| Compound | Space group | System | Theory | Result |
|---|---|---|---|---|
| Y12MgCo6 | Im-3 | neutral yttrium vacancy (V_Y), at the Y-rich extreme | ML-r2SCAN | defect formation energy (no ionic relaxation) 2.34 eV |
| CsKPtF6 | P312 | - | ML-r2SCAN | electron effective mass along the c axis 12.1 m_0 |
| Li3Hg2PaS6 | C2/m | - | ML-r2SCAN with spin–orbit coupling | spin-splitting energy ΔE (VB) 0.00 meV |
| NbMo2 | Fmmm | - | ML-r2SCAN | second-order elastic constant C44 87.5 GPa |